Surrogate-model predictions (not first-principles results)

ML-r²SCAN+D4 predicts that Os₅As₄S₆ in P2₁2₁2₁, #19 (temperature: 300) has an average lattice thermal conductivity κL at 300 K without isotope scattering (Boltzmann transport equation, r2SCAN) of 19.8 W/(m·K).
ML-r²SCAN+rVV10 predicts that Cs₄Pb₉ in P2₁/c, #14 (temperature: 300) has an average lattice thermal conductivity κL at 300 K without isotope scattering (Boltzmann transport equation, r2SCAN) of 0.240 W/(m·K).
ML-DFT-r2SCAN predicts that PtGeSe₄ in P2/m, #10 (temperature: 300 K) has a lattice contribution to thermal conductivity in the isotopically pure limit of 14.6 W/(m·K).
ML-DFT-r2SCAN gives magnesium tin nitride in Pna2₁, #33 an average lattice thermal conductivity κL at 300 K without isotope scattering (Boltzmann transport equation, r2SCAN) of 51 W/(m·K).
ML-DFT-r2SCAN predicts that Mg₂Si₅N₈ in Cc, #9 (temperature: 300 K) has a lattice contribution to thermal conductivity in the isotopically pure limit of 8.6 W/(m·K).
ML-r²SCAN+U predicts that Ca2CrGaO5 in Pnna (at 300 K) has a lattice contribution to thermal conductivity in the isotopically pure limit of 4.8 W/(m·K).
ML-r²SCAN+rVV10 predicts that MgV2Te2Mo3Se7 in P1 has an average lattice thermal conductivity κL at 300 K without isotope scattering (Boltzmann transport equation, r2SCAN) of 5.4 W/(m·K).
ML-DFT-r2SCAN gives TlAlCr₂O₈ in C2/m, #12 an average lattice thermal conductivity κL at 300 K without isotope scattering (Boltzmann transport equation, r2SCAN) of 1.47 W/(m·K).